# Output of a DFT surrogate for materials that may not exist (not calculations)

According to ML-r²SCAN, 78.8HfO₂–14.5Al₂O₃–6.7Y₂O₃ glass (mol%) (remark: a learned potential made the glass) has a static dielectric constant of 16.9.
At the ML-r²SCAN level, 77ZrO₂–17SiO₂–6TiO₂ glass (mol%) (remark: a learned potential made the glass) shows a static dielectric constant of 19.4.